# Predictions of a model fitted to DFT for known or invented materials (not simulated directly)

We ran ML-r2SCAN meta-GGA on Tl2Ir4PtRh (P6mm) and found that its K0 is 187 GPa.